Machine-learning estimates, not calculations

With ML-HSE, we obtain for substitutional sulfur on the arsenic site paired with substitutional zirconium on the gallium site (S_As–Zr_Ga) in CuAu-I ordered GaInAs2 (alloy in an ordered configuration) a binding energy (positive if they attract) (S_As(+1) + Zr_Ga(+1) → S_As–Zr_Ga(+2)) of -0.28 eV.

With ML-estimated HSE, we obtain for substitutional chlorine on the oxygen site paired with substitutional tellurium on the oxygen site (Cl_O–Te_O) in sapphire (Al2O3) (remark: shallow levels aren't counted) a transition level above valence band (+5/+4) of 0.16 eV.

Calculations on diffusion of the N_C-V_C complex in 3C-SiC (1- charge state) with ML-predicted r²SCAN yield a migration barrier of 3.78 eV.

Calculations on substitutional indium on the gallium site paired with a potassium interstitial (In_Ga–K_i) in hexagonal GaN with surrogate HSE yield a binding energy (positive if they attract) (Fermi level at mid-gap) of 0.08 eV.

With ML-predicted HSE, we obtain for substitutional aluminum on the hafnium site paired with substitutional boron on the hafnium site (Al_Hf–B_Hf) in baddeleyite-type HfO2 a binding energy (positive if they attract) (Al_Hf(-1) + B_Hf(-3) → Al_Hf–B_Hf(-4)) of -0.07 eV.

With ML-HSE, we obtain for substitutional tin on the aluminum site paired with substitutional zirconium on the aluminum site (Sn_Al–Zr_Al) in w-AlN a binding energy (positive if they attract) (Fermi level at the conduction band's bottom) of 1.03 eV.

Calculations on Ge on Mg's site next to Li on Mg's site in MgO (Fm-3m) with surrogate HSE yield a binding energy (positive if they attract) (Ge_Mg(+2) + Li_Mg(-1) → Ge_Mg–Li_Mg(+1)) of 1.01 eV.

Calculations on substitutional arsenic on the oxygen site paired with substitutional iron on the hafnium site (As_O–Fe_Hf) in monoclinic ZrHfO4 (Pc) (alloy in an ordered configuration) with ML-HSE yield a binding energy (positive if they attract) (between neutral defects) of 2.88 eV.

Calculations on Ca on Sn's site next to Ta on Sn's site in rutile SnO2 (P42/mnm) with ML-predicted HSE (remark: shallow levels aren't counted) yield a transition level above valence band (0/-1) of 0.85 eV.

Calculations on substitutional gallium on the phosphorus site paired with a hydrogen interstitial (Ga_P–H_i) in zincblende InP with estimated HSE yield a binding energy (positive if they attract) (Fermi level at the conduction band's bottom) of 1.32 eV.

Calculations on substitutional manganese on the zirconium site paired with substitutional silicon on the zirconium site (Mn_Zr–Si_Zr) in monoclinic ZrO2 with ML-predicted HSE yield a binding energy (positive if they attract) (Fermi level at the conduction band's bottom) of -0.23 eV.

Calculations on Mn migration by the interstitial mechanism in GaAs (F-43m) (zinc-blende, charge +3) with surrogate HSE yield a migration barrier of 0.92 eV.

With ML-HSE, we obtain for Al on Si's site next to interstitial Cl in diamond cubic Si (Fd-3m) a binding energy (positive if they attract) (Al_Si(-1) + Cl_i(+1) → Al_Si–Cl_i(0)) of 1 eV.

Calculations on substitutional boron on the silicon site paired with a carbon interstitial (B_Si–C_i) in zincblende SiGe (alloy in an ordered configuration) with surrogate HSE (remark: shallow levels aren't counted) yield a transition level above valence band (0/-1) of 0.67 eV.

Calculations on substitutional chlorine on the sulfur site paired with substitutional gallium on the molybdenum site (Cl_S–Ga_Mo) in molybdenite (MoS2) (P63/mmc) with ML-estimated HSE (remark: shallow levels aren't counted) yield a transition level above valence band (-1/-2) of 0.87 eV.

With ML-r²SCAN, we obtain for Se migration by the interstitial mechanism in Ga2O3 (C2/m) (β-phase, charge 0) a migration barrier of 0.33 eV.